Surrogate-model predictions

Calculations on the 1NN complex of a single K atom replacing Hf with the Hf vacancy in monoclinic HfO2 (P21/c) with surrogate HSE06 (remark: shallow levels aren't counted) yield a -3/-5 ionization level above the VBM of 2.6 eV.